Task: estimate the ML-r²SCAN result for Sr$_{8}$Zn$_{3}$Si$_{9}$AgGe$_{3}$Au$_{16}$ (P$\bar{4}$m2).
Answer: mean imaginary dielectric constant ε₂ due to interband transitions at wavelengths of 800 to 2500 nm 30

Task: estimate the ML-r²SCAN result for TeAu₃Ga₅ (Cmcm).
Answer: mean imaginary dielectric constant ε₂ due to interband transitions at wavelengths of 800 to 2500 nm 52

Task: estimate the ML-r²SCAN result for the V-Mo-Ru compound VMo$_{14}$Ru (P4/mmm).
Answer: mean imaginary dielectric constant ε₂ due to interband transitions at wavelengths of 800 to 2500 nm 43

Q: What does ML-r2SCAN+rVV10 give for the silver iridium fluoride Ag$_{2}$IrF$_{8}$ (C2/m)?
A: The mean imaginary dielectric constant ε₂ due to interband transitions at wavelengths of 800 to 2500 nm is 3.

Task: estimate the ML-r²SCAN result for Sr$_{2}$Mg$_{4}$ZnGa$_{10}$Pt$_{10}$ (P4/n).
Answer: mean imaginary dielectric constant ε₂ due to interband transitions at wavelengths of 800 to 2500 nm 48

Task: estimate the ML-r²SCAN result for CoHfRh2 (Cmcm).
Answer: mean imaginary dielectric constant ε₂ due to interband transitions at wavelengths of 800 to 2500 nm 35

Q: What does ML-r²SCAN give for PTb$_{3}$Pt$_{2}$ (Pmc2$_{1}$)?
A: The mean imaginary dielectric constant ε₂ due to interband transitions at wavelengths of 800 to 2500 nm is 28.

Q: What does ML-r²SCAN give for the Y-Fe-Pd-Pt compound YFePdPt (F$\bar{4}$3m)?
A: The mean imaginary dielectric constant ε₂ due to interband transitions at wavelengths of 800 to 2500 nm is 37.